These calculated values have been blurred a little, so none is exact.

We report the approximate r2SCAN meta-GGA solute–vacancy binding energy E<sub>b</sub> (E<sub>b</sub> > 0 for attraction) for Ga migration by the vacancy mechanism in Au (Fm-3m, fcc, on Au's site, paired with a vacancy of Au) as about 0.15 eV.
What does approximate r2SCAN meta-GGA give for the solute–vacancy binding energy E<sub>b</sub> (E<sub>b</sub> > 0 for attraction) of diffusion of Ti-site Mn via Ti vacancies in hcp Ti? 0.11 eV.
Result for Ti migration by the vacancy mechanism in Rh (Fm-3m, fcc, on Rh's site, paired with a vacancy of Rh), approximate r2SCAN meta-GGA level, solute–vacancy binding energy E<sub>b</sub> (E<sub>b</sub> > 0 for attraction): -0.04 eV.
Checked the approximate r2SCAN meta-GGA solute–vacancy binding energy E<sub>b</sub> (E<sub>b</sub> > 0 for attraction) for diffusion of Mo-site Zn via Mo vacancies in bcc Mo and got 0.16 eV.
Result for diffusion of Ta-site W via Ta vacancies in bcc Ta, approximate r2SCAN meta-GGA level, solute–vacancy binding energy E<sub>b</sub> (E<sub>b</sub> > 0 for attraction): about 0.19 eV.
Approximate r2SCAN meta-GGA solute–vacancy binding energy E<sub>b</sub> (E<sub>b</sub> > 0 for attraction) for Pd migration by the vacancy mechanism in Ir (Fm-3m, fcc, on Ir's site, paired with a vacancy of Ir): about 0.09 eV.
Note on W migration by the vacancy mechanism in Cu (Fm-3m, fcc, on Cu's site, paired with a vacancy of Cu): solute–vacancy binding energy E<sub>b</sub> (E<sub>b</sub> > 0 for attraction) with approximate r2SCAN meta-GGA is about -0.04 eV.
